compound	method	remark	electron barrier from the first layer into the second [eV]
interface of Ge0.65625Si0.34375 with Sn0.125Si0.875 (substrate: Si0.59375Ge0.40625(001))	ML-HSE06 + spin-orbit coupling	this method failed a lab check	-0.27
interface of GaP0.8125As0.1875 with In0.375Al0.5Ga0.125P0.9375Sb0.0625 (substrate: GaAs(110))	ML-HSE06 + spin-orbit coupling	this method failed a lab check	-0.03
interface of GaSb with Mg0.6875Hg0.3125Se (substrate: In0.625Al0.375As(001))	ML-HSE06 + spin-orbit coupling	this method failed a lab check	-0.61
interface of GaSb0.625As0.375 with InP0.6875As0.3125 (substrate: GaAs0.375Sb0.625(001))	ML-HSE06 + spin-orbit coupling	this method failed a lab check	-0.31
Al0.9375Ga0.0625P0.75Sb0.25/In0.125Ga0.875P on AlAs0.1875P0.8125(001)	ML-HSE06 + spin-orbit coupling	this method failed a lab check	0.52
interface of ZnTe0.3125Se0.6875 with Mg0.9375Hg0.0625S (substrate: InP(110))	ML-HSE06 + spin-orbit coupling	this method failed a lab check	0.14
interface of In0.1875Al0.8125As0.6875P0.3125 with Al0.9375Ga0.0625As0.5625P0.4375 (substrate: AlP(001))	ML-HSE06 + spin-orbit coupling	this method failed a lab check	-0.01
interface of Zn0.375Mg0.625S0.5625Te0.4375 with In0.25Al0.75As0.75Sb0.25 (substrate: In0.75Al0.25As(001))	ML-HSE06 + spin-orbit coupling	this method failed a lab check	-0.14
interface of Al0.5In0.5As with Al0.8125Ga0.1875As0.0625Sb0.9375 (substrate: GaSb(001))	ML-HSE06 + spin-orbit coupling	this method failed a lab check	0.81
Al0.75Ga0.25Sb/Al0.875Ga0.125Sb on GaAs(001)	ML-HSE06 + spin-orbit coupling	this method failed a lab check	-0.02
GaAs0.0625Sb0.9375/In0.8125Al0.125Ga0.0625As0.0625P0.9375 on In0.25Ga0.75As(001)	ML-HSE06 + spin-orbit coupling	this method failed a lab check	-0.29
interface of Ga0.8125Al0.1875P with InP (substrate: AlAs0.5Sb0.5(001))	ML-HSE06 + spin-orbit coupling	this method failed a lab check	-0.01
interface of AlSb0.1875As0.8125 with GaAs (substrate: GaAs0.75P0.25(001))	ML-HSE06 + spin-orbit coupling	this method failed a lab check	0.14
interface of In0.1875Al0.125Ga0.6875N with Ga0.75In0.25N (substrate: GaN(10−10))	ML-HSE06 + spin-orbit coupling	this method failed a lab check	-0.27
interface of Ga0.0625In0.9375P with Zn0.8125Mg0.1875S0.5Se0.5 (substrate: GaAs(001))	ML-HSE06 + spin-orbit coupling	this method failed a lab check	0.44
interface of AlP0.75As0.25 with AlP0.9375As0.0625 (substrate: GaAs(001))	ML-HSE06 + spin-orbit coupling	this method failed a lab check	-0.08
interface of AlP0.5As0.5 with Al0.625In0.375P (substrate: Al0.75Ga0.25P(110))	ML-HSE06 + spin-orbit coupling	this method failed a lab check	0.00
interface of GaP0.375As0.625 with Ga0.375In0.625P (substrate: GaAs(001))	ML-HSE06 + spin-orbit coupling	this method failed a lab check	-0.18
interface of ZnSe with ZnSe0.75S0.25 (substrate: GaAs(110))	ML-HSE06 + spin-orbit coupling	this method failed a lab check	-0.04
interface of Ga0.1875In0.8125As with In0.75Al0.25As0.5Sb0.5 (substrate: InP(001))	ML-HSE06 + spin-orbit coupling	this method failed a lab check	0.61
AlAs0.75Sb0.25/GaAs0.1875Sb0.8125 on GaAs(001)	ML-HSE06 + spin-orbit coupling	this method failed a lab check	0.19
interface of Ga0.0625In0.9375P with In0.5Al0.375Ga0.125As (substrate: InP(001))	ML-HSE06 + spin-orbit coupling	this method failed a lab check	0.07
Zn0.875Mg0.125Se/Al0.375Ga0.625As on GaAs(110)	ML-HSE06 + spin-orbit coupling	this method failed a lab check	0.28
interface of Ge0.53125Si0.46875 with MgS0.875Se0.0625Te0.0625 (substrate: Si(001))	ML-HSE06 + spin-orbit coupling	this method failed a lab check	0.28
interface of Al0.5In0.5As with AlAs (substrate: GaSb(110))	ML-HSE06 + spin-orbit coupling	this method failed a lab check	0.32
Si0.125Ge0.875/In0.3125Al0.6875Sb on Si0.5Ge0.5(001)	ML-HSE06 + spin-orbit coupling	this method failed a lab check	-0.22
interface of Ge0.625Si0.375 with Cr0.5625Si0.4375 (substrate: Si0.3125Ge0.6875(001))	ML-HSE06 + spin-orbit coupling	this method failed a lab check	-0.05
interface of InAs with In0.375Ga0.625P0.375Sb0.625 (substrate: InAs(001))	ML-HSE06 + spin-orbit coupling	this method failed a lab check	0.60
interface of AlP with In0.25Al0.375Ga0.375P (substrate: Al0.375Ga0.625P(001))	ML-HSE06 + spin-orbit coupling	this method failed a lab check	0.30
interface of In0.3125Ga0.6875As0.1875Sb0.8125 with Hg0.0625Zn0.875Cd0.0625Se0.4375Te0.5625 (substrate: InP(001))	ML-HSE06 + spin-orbit coupling	this method failed a lab check	0.23
InAs/In0.875Al0.125P on InAs(001)	ML-HSE06 + spin-orbit coupling	this method failed a lab check	0.61
interface of Mg0.5625Cd0.4375S with In0.375Al0.125Ga0.5As (substrate: InP(001))	ML-HSE06 + spin-orbit coupling	this method failed a lab check	-0.41